## aluminum silicon oxynitride glass (Al0.53Si0.47O0.96N0.517)
ML-r2SCAN with HSE06's shift results
remark: a learned potential made the glass; this method failed a lab check
refractive index at 633 nm: 1.768

## Hf0.79Al0.14Y0.07Ox glass
ML-r2SCAN with HSE06's shift results
remark: a learned potential made the glass; this method failed a lab check
refractive index at 633 nm: 2.042